Predictions of a model fitted to DFT for real and hypothetical materials (not first-principles results).

BaMn2Al3 (space group P6/mmm) was studied in ML-r²SCAN, where its mean interband ε2 from 800 to 2500 nm equals 30.2.
LaCa2Al9 (space group R-3m) was studied in ML-r²SCAN, where its mean interband ε2 from 800 to 2500 nm equals 64.0.
Within ML-r²SCAN, platinum mononitride (space group P63/mmc) is found to have a mean interband ε2 from 800 to 2500 nm of 21.7.
ZrWMo2 (space group Fm-3m) was studied in ML-r²SCAN, where its mean interband ε2 from 800 to 2500 nm equals 39.5.
IrNiSb (space group P213) was studied in ML-r²SCAN, where its mean interband ε2 from 800 to 2500 nm equals 44.2.
Tb2Cu2Mn (space group C2/c) was studied in ML-r²SCAN, where its mean interband ε2 from 800 to 2500 nm equals 44.8.
Within ML-r²SCAN, Tb2TiGe6Pd2Au4 (space group I4/mmm) is found to have a mean interband ε2 from 800 to 2500 nm of 37.9.
BiMg4TeSe2 (space group P3) was studied in ML-r²SCAN+rVV10, where its mean interband ε2 from 800 to 2500 nm equals 2.1.
Within ML-r²SCAN, Ta2AuGa2 (space group C2/m) is found to have a mean interband ε2 from 800 to 2500 nm of 34.2.
Mn4ZnC2S (space group P-6m2) was studied in ML-r²SCAN, where its mean interband ε2 from 800 to 2500 nm equals 34.1.
MgGa3 (space group P63/mmc) was studied in ML-r²SCAN, where its mean interband ε2 from 800 to 2500 nm equals 93.1.
La2ScPd4Zn3 (space group P-4m2) was studied in ML-r²SCAN, where its mean interband ε2 from 800 to 2500 nm equals 43.2.